{"formula": "SrCa3Sn4B8O24", "sg": "R-3", "xc": "ML-DFT (r2SCAN)", "static dielectric constant κ": 9.0}
{"formula": "CsH2AsO4", "sg": "P21", "xc": "ML-DFT (r2SCAN)", "effective hole mass [m₀]": 16.4}
{"formula": "Mg₀.₅₂Ga₀.₃₈Ge₀.₁Ox glass", "xc": "ML-DFT (r2SCAN)", "remark": "a learned potential made the glass", "ε(0)": 10.6}
{"formula": "K6Na15MgAsPd2", "sg": "P3m1", "xc": "ML-DFT (r2SCAN)", "Drude plasma energy ħΩ_p [eV]": 3.11}
{"formula": "Ce₃LaNa₄S₈", "sg": "R-3m", "case": "Y_Ce center", "xc": "ML-r2SCAN with HSE06 band edges", "remark": "further charges may be stable", "(+1/0) thermodynamic transition level above the valence band edge [eV]": 1.83}
{"formula": "GaAsP (P content 6.25%)/In₀.₀₆₂₅Al₀.₉₃₇₅As₀.₃₇₅P₀.₆₂₅ heterojunction, coherently strained to (001)-oriented GaSb₀.₃₇₅P₀.₆₂₅", "xc": "ML-HSE06 + spin-orbit coupling", "remark": "this method failed a lab check", "VBO (GaAs₀.₉₃₇₅P₀.₀₆₂₅ − In₀.₀₆₂₅Al₀.₉₃₇₅As₀.₃₇₅P₀.₆₂₅) [eV]": 0.71}
{"formula": "K3Sn2ClF6", "sg": "R-3c", "xc": "ML-hybrid DFT (HSE06)", "ion-clamped dielectric constant": 2.58}
{"formula": "Sc₃₁CuTe₃₂S₁₆", "sg": "C2/m", "xc": "ML-r2SCANh", "estimated electronic band gap [eV]": 0.42}